# Predictions of a model fitted to DFT (not first-principles results)

Within ML-r2SCAN+rVV10, Sr12Hf9TaBO34 in P-1 is found to have a rigidity modulus of 98 GPa.
SrZnOTe in P3m1 was studied in ML-r²SCAN, where its predicted band-gap energy equals 2.32 eV.
The (22-1) surface of ZnSnSbP in Cc was studied in ML-BEEF-vdW, on RPBE's structures, where its BEEF-vdW adsorption energy of OH equals -0.31 eV.
Nb and Ti on each other's sites in TiNbN in P4/nmm (charge: 0) was studied in ML-r²SCAN, where its energy cost of swapping two nearby atoms equals 0.81 eV.
Within ML-r2SCAN+rVV10, Ni (111)/1L WSi2N4 is found to have a W_ad (unrelaxed) of 0.51 J/m^2.
Within ML-r²SCAN, the interface between W2B and AlAs (110) is found to have an interfacial energy γ of 2.18 J/m^2.
CaZr(BO3)2 in R-3 (at 300 K) was studied in ML-r²SCAN, where its isotope-pure lattice thermal conductivity (LTC) equals 7.1 W m-1 K-1.
Within ML-r²SCAN, As2Se5 in C2 is found to have a heat of formation of -0.06 eV per atom.
Within ML-r2SCAN+rVV10 with HSE06 band edges, Hf on Sr's site in Sr2HfS4 in Pbca (in the growth that favours it most) (remark: further charges may be stable) is found to have a formation energy with the Fermi level at midgap of -0.53 eV.
Within an ML model of a dielectric-dependent hybrid + SOC, LaScO3/Ca0.5Sr0.5ZrO3, (001) orientation, at the in-plane lattice constant of KTaO3 (remark: this method failed a lab check) is found to have a conduction band offset (Sr0.5Ca0.5ZrO3 relative to LaScO3) of -0.77 eV.
Within ML-r2SCAN+rVV10, a tetragonal MnPd (110)/cubic PtSn2 (111) stack (remark: this method failed a lab check) is found to have an interface separation energy of 2.03 J/m^2.
amorphous Al50Mg32Ti10Si8 oxide was studied in an ML model of a learned potential, where its density (d) equals 2.93 g/cm3.
Ti3Cr9Si4 in Pm was studied in ML-r²SCAN, where its plasma frequency equals 2.04 eV.
Sr2AgGa3 in Fmmm was studied in ML-r²SCAN, where its intrinsic resistivity at 300 K equals 39.1 micro-ohm cm.
Within ML-r2SCAN+rVV10 with HSE06 band edges, a film of orthorhombic AuSn4 (010) on hexagonal CdSe (10-10) (remark: this method failed a lab check) is found to have an electron Schottky barrier of 0.18 eV.
The (01-11) surface of SbCoCu6 in P-3 was studied in ML-r²SCAN, where its specific surface energy equals 1.18 J/m^2.